Estimated by a model fitted to DFT

HfO₂ (No. 29), Au interstitial migration, polar orthorhombic, 1+ charge state; surrogate r²SCAN; migration barrier: 1.2 eV